compound & symmetry & functional & result \\
\hline
K$_{2}$LiO$_{4}$Pa & P2/m & ML-r²SCAN & DOS effective mass m*$_{DOS}$ (holes) 4.3 mₑ \\
H$_{4}$IrLi$_{3}$ & Cmcm & ML-r²SCAN & binding energy of the electron polaron 38 meV \\
AsInMg$_{2}$S$_{6}$ & C2/c & ML-r²SCAN & second-order elastic constant C$_{13}$ 40 GPa \\
SrNd2GeSe5 & I4/mcm & ML-r2SCAN shifted to the HSE06 gap & real part of the refractive index at 589 nm with the electric field perpendicular to c 3.47 \\
NbO$_{6}$SbSr & P$\bar{3}$1c & ML-r2SCAN shifted to the HSE06 gap & absorption coefficient at 589 nm from direct transitions 0.0 per μm \\
Fe$_{5}$Ga$_{8}$Zn$_{3}$ & Im$\bar{3}$m & ML-r²SCAN & real part of the dielectric function at 633 nm 2.5 \\
ZnMn3Te4 & P-43m & ML-r2SCAN + spin-orbit coupling & VB spin-splitting coefficient α 0.0845 eV Å \\
Ba$_{3}$O$_{9}$Pa$_{2}$Sr & P$\bar{3}$m1 & ML-r2SCAN shifted to the HSE06 gap + spin-orbit coupling & real part of the refractive index at 589 nm with the electric field perpendicular to c 1.93 \\
IrMgPd$_{2}$ & Cmmm & ML-r²SCAN & lowest bulk plasmon energy 14.7 eV \\
K2ZrSc2Se6 & C2/m & ML-r2SCAN+rVV10 shifted to the HSE06 gap & direct absorption onset at α = 1 μm⁻¹ 2.68 eV \\
CuPt$_{11}$Sr & C2/m & ML-r²SCAN & resistivity × MFP along the best axis 10.1 ×10⁻¹⁶ Ω m² \\
EuGePd$_{2}$ & Pnma & ML-r²SCAN & largest intraband plasma frequency 2.57 eV \\
Ag$_{2}$F$_{7}$Ir & Pbcn & ML-r²SCAN & average volume per atom 14.6 Å3/atom \\
MgZn2Be3Te6 & C2 & ML-r2SCAN shifted to the HSE06 gap + spin-orbit coupling & optical constant n at 589 nm 2.81 \\
Ca$_{2}$Fe$_{2}$O$_{2}$Se$_{3}$ & P2$_{1}$2$_{1}$2$_{1}$ & ML-r²SCAN & electron polaron effective mass 3.55 mₑ \\
GdFeBi2O6 & R3c & ML-r2SCAN+U & Poisson's ratio σ 0.337 \\